a-Ge$_{23}$Sb$_{9}$Te$_{68}$ was studied in ML-r2SCAN with HSE06's shift (remark: a learned potential made the glass; this method failed a lab check), where its predicted Tauc optical gap equals 0.53 eV.

Within ML-r2SCAN with HSE06's shift, a-(SiO$_{2}$)$_{0.728}$(ZnO)$_{0.185}$(Al$_{2}$O$_{3}$)$_{0.087}$ (remark: a learned potential made the glass; this method failed a lab check) is found to have a predicted Tauc optical gap of 5.28 eV.

Within ML-r2SCAN with HSE06's shift, a-Ge$_{51}$Si$_{13}$Se$_{36}$ (remark: a learned potential made the glass; this method failed a lab check) is found to have a predicted Tauc optical gap of 0.77 eV.

amorphous Sb18Ge16S50Se16 was studied in ML-r2SCAN with HSE06's shift (remark: a learned potential made the glass; this method failed a lab check), where its predicted Tauc optical gap equals 2.08 eV.

amorphous Ca64S10Te22Se4 was studied in ML-r2SCAN with HSE06's shift (remark: a learned potential made the glass; this method failed a lab check), where its predicted Tauc optical gap equals 2.43 eV.

a-(Al$_{2}$O$_{3}$)$_{0.25}$(CaO)$_{0.462}$(SiO$_{2}$)$_{0.287}$ was studied in ML-r2SCAN with HSE06's shift (remark: a learned potential made the glass; this method failed a lab check), where its predicted Tauc optical gap equals 5.90 eV.

a-Al$_{0.67}$Bi$_{0.26}$Zr$_{0.07}$O$_{0.8}$N$_{0.49}$ was studied in ML-r2SCAN with HSE06's shift (remark: a learned potential made the glass; this method failed a lab check), where its predicted Tauc optical gap equals 3.27 eV.

a-(In$_{2}$O$_{3}$)$_{0.379}$(SnO$_{2}$)$_{0.386}$(WO$_{3}$)$_{0.234}$ was studied in ML-r2SCAN with HSE06's shift (remark: a learned potential made the glass; this method failed a lab check), where its predicted Tauc optical gap equals 3.14 eV.

Within ML-r2SCAN with HSE06's shift, a-Sn$_{10}$Ge$_{58}$Se$_{32}$ (remark: a learned potential made the glass; this method failed a lab check) is found to have a predicted Tauc optical gap of 0.46 eV.

a-(La$_{2}$O$_{3}$)$_{0.342}$(TiO$_{2}$)$_{0.456}$(ZrO$_{2}$)$_{0.201}$ was studied in ML-r2SCAN with HSE06's shift (remark: a learned potential made the glass; this method failed a lab check), where its predicted Tauc optical gap equals 4.65 eV.

Within ML-r2SCAN with HSE06's shift, a-Al$_{42}$As$_{26}$Se$_{32}$ (remark: a learned potential made the glass; this method failed a lab check) is found to have a predicted Tauc optical gap of 2.14 eV.

Within ML-r2SCAN with HSE06's shift, amorphous W71La29 oxide (remark: a learned potential made the glass; this method failed a lab check) is found to have a predicted Tauc optical gap of 4.34 eV.

a-(Ga$_{2}$O$_{3}$)$_{0.6}$(SrO)$_{0.4}$ was studied in ML-r2SCAN with HSE06's shift (remark: a learned potential made the glass; this method failed a lab check), where its predicted Tauc optical gap equals 3.65 eV.

Within ML-r2SCAN with HSE06's shift, a-(Al$_{2}$O$_{3}$)$_{0.351}$(ZrO$_{2}$)$_{0.554}$(SiO$_{2}$)$_{0.095}$ (remark: a learned potential made the glass; this method failed a lab check) is found to have a predicted Tauc optical gap of 5.46 eV.

Within ML-r2SCAN with HSE06's shift, a-(SiO$_{2}$)$_{0.75}$(Y$_{2}$O$_{3}$)$_{0.231}$(Al$_{2}$O$_{3}$)$_{0.019}$ (remark: a learned potential made the glass; this method failed a lab check) is found to have a predicted Tauc optical gap of 6.46 eV.

Within ML-r2SCAN with HSE06's shift, a-(Y$_{2}$O$_{3}$)$_{0.439}$(HfO$_{2}$)$_{0.561}$ (remark: a learned potential made the glass; this method failed a lab check) is found to have a predicted Tauc optical gap of 5.46 eV.

a-(SiO$_{2}$)$_{0.78}$(B$_{2}$O$_{3}$)$_{0.122}$(Na$_{2}$O)$_{0.098}$ was studied in ML-r2SCAN with HSE06's shift (remark: a learned potential made the glass; this method failed a lab check), where its predicted Tauc optical gap equals 7.06 eV.

amorphous Si22Ge33Se45 was studied in ML-r2SCAN with HSE06's shift (remark: a learned potential made the glass; this method failed a lab check), where its predicted Tauc optical gap equals 1.10 eV.

Within ML-r2SCAN with HSE06's shift, a-(SiO$_{2}$)$_{0.701}$(Nb$_{2}$O$_{5}$)$_{0.299}$ (remark: a learned potential made the glass; this method failed a lab check) is found to have a predicted Tauc optical gap of 4.61 eV.

a-Si$_{0.89}$Al$_{0.11}$O$_{0.932}$N$_{0.675}$ was studied in ML-r2SCAN with HSE06's shift (remark: a learned potential made the glass; this method failed a lab check), where its predicted Tauc optical gap equals 5.35 eV.

Within ML-r2SCAN with HSE06's shift, a-(SiO$_{2}$)$_{0.88}$(ZnO)$_{0.12}$ (remark: a learned potential made the glass; this method failed a lab check) is found to have a predicted Tauc optical gap of 5.83 eV.

a-(La$_{2}$O$_{3}$)$_{0.399}$(SnO$_{2}$)$_{0.462}$(ZnO)$_{0.14}$ was studied in ML-r2SCAN with HSE06's shift (remark: a learned potential made the glass; this method failed a lab check), where its predicted Tauc optical gap equals 3.91 eV.

Within ML-r2SCAN with HSE06's shift, a-(TiO$_{2}$)$_{0.6}$(SiO$_{2}$)$_{0.4}$ (remark: a learned potential made the glass; this method failed a lab check) is found to have a predicted Tauc optical gap of 4.37 eV.

Within ML-r2SCAN with HSE06's shift, a-W$_{0.57}$Hf$_{0.38}$Al$_{0.05}$O$_{1.408}$N$_{0.758}$ (remark: a learned potential made the glass; this method failed a lab check) is found to have a predicted Tauc optical gap of 3.19 eV.